Read every value below as a machine-learned estimate of what the stated method would give, not as a calculation or measurement. Some random noise has been added.

Question: For a complex of a single Zn adatom and the Ti-on-Mo substitution at nearest-neighbour separation in ML MoSe2 (remark: all defects neutral), what is the pair binding energy in ML-predicted HSE? Answer: 1.8 eV.
Going by ML-predicted HSE, the binding energy E_b for neutral defects (energy cost of separating the pair) for Bi on N's site next to Ta on Al's site in wurtzite AlN (P63mc) should be about -0.22 eV.
In this work, the pair binding energy for neutral pair from neutral constituents (isolated defects minus complex) for the complex formed by Ga-site P and N-site Sb in wurtzite GaN (P6<sub>3</sub>mc) at the ML-predicted HSE level is 0.84 eV.
The table lists the ML-predicted HSE pair binding energy for neutral defects (positive means attraction) for Mo at an interstitial site neighboring vanadium at an interstitial site in θ-Al₂O₃ (C2/m) as 2.62 eV.
Applied to a pair made of yttrium incorporated on the zinc sublattice and boron incorporated on the zinc sublattice in zinc-blende ZnS, ML-predicted HSE gives the complex binding energy (positive if bound) for neutral defects as 0.7 eV.
For the binding energy (positive if they attract) (between neutral defects) of the Nb_i–Ti_Zr center in zircon-type ZrSiO4, ML-predicted HSE yields about 2.38 eV.
Next is La on Zr's site next to interstitial Zn in HfZrO4 (Pc, an ordered alloy), where ML-predicted HSE puts the E_bind (positive if bound) for neutral pair from neutral constituents at about 4.95 eV.
The entry for the P-Na pair (P_Zn–Naᵢ) in wurtzite ZnO (P6₃mc) records the ML-predicted HSE E_bind (isolated defects minus complex) for neutral pair from neutral constituents as 1.0 eV.
With exchange and correlation described by ML-predicted HSE, the binding energy (neutral pair from neutral constituents, > 0 is attractive) for Zn on Hf's site next to interstitial Mn in HfZrO4 (Pc, an ordered alloy) is 5.53 eV.
As for the fluorine-ruthenium pair (F_As–Ru_i) in CuAu-type InGaAs2 (ordered alloy), the pair binding energy (neutral defects, > 0 is attractive) with ML-predicted HSE comes out at 1.48 eV.
With ML-predicted HSE, the binding energy for neutral defects (energy cost of separating the pair) for a pair made of a S-on-O substitution and a F-on-O substitution in hexagonal La2O3 is 0.02 eV.
At the ML-predicted HSE level, the Eb for neutral pair from neutral constituents (energy cost of separating the pair) for the Hf_{i}–Ta_{Al} center in aluminum arsenide is 1.5 eV.
Property: complex binding energy (energy cost of separating the pair) for neutral pair from neutral constituents; system: Al on Ga's site next to interstitial Cl in zinc-blende GaAs (F-43m); ML-predicted HSE value: 0.6 eV.
For the Sr_Zn-F_O associate in wurtzite ZnO, ML-predicted HSE gives the pair binding energy (positive if bound) for neutral pair from neutral constituents as 1.2 eV.
In the ML-predicted HSE description of an oxygen–gold defect pair (O_i–Au_i) in HZO (HfZrO4) (Pc, an ordered alloy), the binding energy Eb (neutral defects, isolated defects minus complex) is about 2.13 eV.
